Estimates for ideal, clean interfaces

## hexagonal ZrNi3(10-11)/fcc Al(111)
surrogate r2SCAN+rVV10 results
work of separation per unit area: 4.5 J m-2

## orthorhombic Y3Ge4(001)/cubic Cu3TaSe4(110)
surrogate r2SCAN+rVV10 results
remark: this method failed a lab check: work of separation
work of separation per unit area: 1.1 J m-2

## orthorhombic NiGe(001)/cubic HfW2(100)
surrogate r2SCAN+rVV10 results
work of separation per unit area: 4.6 J m-2

## Pnnm CaCl2(010) on F-43m CdSe(100)
surrogate r2SCAN+rVV10 results
work of separation per unit area: 0.6 J m-2

## tetragonal Sn(100)/cubic Cu3NbSe4(110)
surrogate r2SCAN+rVV10 results
remark: this method failed a lab check: work of separation
work of separation per unit area: 0.7 J m-2

## Fm-3m Pt(110) on Pm-3m ScPt(110)
surrogate r2SCAN+rVV10 results
work of separation per unit area: 4.3 J m-2

## tetragonal ZnSiAs2(100)/perovskite KMgH3(100)
surrogate r2SCAN+rVV10 results
work of separation per unit area: 1 J m-2

## α-MoGe2(100)/WC-type ZrTe(10-10)
surrogate r2SCAN+rVV10 results
work of separation per unit area: 0.7 J m-2

## cubic TiN(100)/hexagonal AgCoO2(0001)
surrogate r2SCAN+rVV10 results
remark: this method failed a lab check: work of separation
work of separation per unit area: 1.2 J m-2

## ZrSi2-type HfGe2(001)/tetragonal SnO(001)
surrogate r2SCAN+rVV10 results
remark: this method failed a lab check: work of separation
work of separation per unit area: 0.8 J m-2

## tetragonal WSi2(001)/scheelite-type ZrGeO4(001)
surrogate r2SCAN+rVV10 results
remark: this method failed a lab check: work of separation
work of separation per unit area: 2.1 J m-2

## cubic Cu3Au(100)/cubic TiRu(111)
surrogate r2SCAN+rVV10 results
work of separation per unit area: 3.9 J m-2

## trigonal PtSe2(0001)/orthorhombic InBr(110)
surrogate r2SCAN+rVV10 results
remark: this method failed a lab check: work of separation
work of separation per unit area: 0.3 J m-2

## rhombohedral HgIn(10-14)/orthorhombic SrHfO3(010)
surrogate r2SCAN+rVV10 results
remark: this method failed a lab check: work of separation
work of separation per unit area: 0.8 J m-2

## hexagonal Co(0001)/cubic BaSnO3(110)
surrogate r2SCAN+rVV10 results
remark: this method failed a lab check: work of separation
work of separation per unit area: 2.2 J m-2

## Chevrel-phase Mo3Te4(10-11)/cubic HfC(100)
surrogate r2SCAN+rVV10 results
work of separation per unit area: 0.7 J m-2

## fcc Au(100)/orthorhombic LaOS(110)
surrogate r2SCAN+rVV10 results
remark: this method failed a lab check: work of separation
work of separation per unit area: 0.9 J m-2

## tetragonal MoO2(101)/α-B6O(01-12)
surrogate r2SCAN+rVV10 results
remark: this method failed a lab check: work of separation
work of separation per unit area: 3.8 J m-2

## Pnma ThS2(001) on Fdd2 Ag2O3(110)
surrogate r2SCAN+rVV10 results
work of separation per unit area: 3.3 J m-2

## monoclinic LuTaO4(010)/rhombohedral TlBiTe2(0001)
surrogate r2SCAN+rVV10 results
work of separation per unit area: 0.3 J m-2

## tetragonal TiGa3(112)/fcc Au(111)
surrogate r2SCAN+rVV10 results
work of separation per unit area: 2.3 J m-2

## Pnma Ir2Si(001) on Cmc21 HfGeTe4(010)
surrogate r2SCAN+rVV10 results
remark: this method failed a lab check: work of separation
work of separation per unit area: 1.3 J m-2

## tetragonal MoO2(001)/orthorhombic Bi2GeO5(100)
surrogate r2SCAN+rVV10 results
remark: this method failed a lab check: work of separation
work of separation per unit area: 1.7 J m-2

## FeB-type ZrGe(010)/β-Mo2N(001)
surrogate r2SCAN+rVV10 results
work of separation per unit area: 3 J m-2

## tetragonal HfO2(100)/orthorhombic YAlO3(100)
surrogate r2SCAN+rVV10 results
work of separation per unit area: 2.6 J m-2

## P63/mmc Ru(10-10) on R-3m Ba3P2O8(01-15)
surrogate r2SCAN+rVV10 results
remark: this method failed a lab check: work of separation
work of separation per unit area: 1.2 J m-2

## P63/mmc ScTe(10-10) on P-3m1 CaZn2P2(0001)
surrogate r2SCAN+rVV10 results
remark: this method failed a lab check: work of separation
work of separation per unit area: 0.3 J m-2

## tetragonal Ti2N(110)/cubic CsHgF3(100)
surrogate r2SCAN+rVV10 results
remark: this method failed a lab check: work of separation
work of separation per unit area: 4.8 J m-2

## Fm-3m Au(111) on P-62m Pd2Si(11-21)
surrogate r2SCAN+rVV10 results
work of separation per unit area: 2.4 J m-2

## P6/mmm ScB2(0001) on P63mc ZnS(0001)A
surrogate r2SCAN+rVV10 results
remark: this method failed a lab check: work of separation
work of separation per unit area: 2 J m-2

## Pnma SrH2(100) on R-3m RbNdO2(10-14)
surrogate r2SCAN+rVV10 results
work of separation per unit area: 0.7 J m-2

## rhombohedral Ni3S2(01-12)/orthorhombic P(010)
surrogate r2SCAN+rVV10 results
remark: this method failed a lab check: work of separation
work of separation per unit area: 2 J m-2